monoclinic magnesium scandium aluminum oxide MgSc4Al6O16 in Cm, #8, at 300 K / ML-r2SCAN / median v_g (heat carriers): 4.9 km s⁻¹
Cs2TlGaSb2 in C2/c / ML-r2SCAN+rVV10 / atomic volume: 40 Å³ per atom
monoclinic CrU2Li4Na8Cl22 in P21/c, #14 / ML-r2SCAN+U shifted to the HSE06 gap / long-wavelength refractive index: 1.7
tetragonal Mn5CrCo4 intermetallic in P4/mmm, #123 / ML-r2SCAN / E_coh: 4.0 eV atom⁻¹